Machine-learning estimates, not calculations

compound; symmetry; case; theory; binding energy (positive if they attract) (vanadium_Si(+1) + Zn_C(+1) → vanadium_Si–Zn_C(+2)) [eV]
4H-SiC; P63mc; vanadium (V, which isn't a vacancy) on Si's site next to Zn on C's site; ML-predicted HSE; 0.82